Estimated by a model fitted to DFT

When a palladium silicide (10-10)/HfRu(110) stack is calculated with ML-estimated r2SCAN+rVV10, the interface separation energy is 3.99 J/m².

When a scandium monosulfide (100)/indium(I) iodide (010) stack is calculated with ML-estimated r2SCAN+rVV10 (remark: this method failed a lab check: work of separation), the interface separation energy is 0.5 J/m².

We ran ML-estimated r2SCAN+rVV10 on nickel(001) deposited on zircon-structured hafnium silicate (101) (remark: this method failed a lab check: a work of adhesion's change between two substrates) and found that its work of interfacial separation per unit area is 1.52 J/m².

When a titanium diantimonide (101)/lutetium(10-10) stack is calculated with ML-estimated r2SCAN+rVV10, the interface separation energy is 2.46 J/m².

When an iron monoboride (001)/Mn₂Au(110) stack is calculated with ML-estimated r2SCAN+rVV10, the interface separation energy is 3.09 J/m².

We ran ML-estimated r2SCAN+rVV10 on a chromium aluminum carbide (0001)/PdCoO₂(01-15) stack and found that its interface separation energy is 3.85 J/m².

We ran ML-estimated r2SCAN+rVV10 on Fd-3m LaRu2(110) on Im-3m Ir3Ge7(110) and found that its interface separation energy is 3.33 J/m².

We ran ML-estimated r2SCAN+rVV10 on Pm-3m Ti3AlC(111) on Fm-3m Cu(100) and found that its interface separation energy is 3.95 J/m².

We ran ML-estimated r2SCAN+rVV10 on Pm-3n Nb3Au(111) on F-43m NiMnSb(111) and found that its interface separation energy is 3.75 J/m².

When a calcium pyrotantalate (100)/strontium carbonate (101) stack is calculated with ML-estimated r2SCAN+rVV10, the interface separation energy is 0.83 J/m².

We ran ML-estimated r2SCAN+rVV10 on a CoPt(100)/cesium chloride (110) stack (remark: this method failed a lab check: work of separation) and found that its interface separation energy is 0.71 J/m².

We ran ML-estimated r2SCAN+rVV10 on a thallium(10-11)/Ti₂AlN(0001) stack and found that its interface separation energy is 2.47 J/m².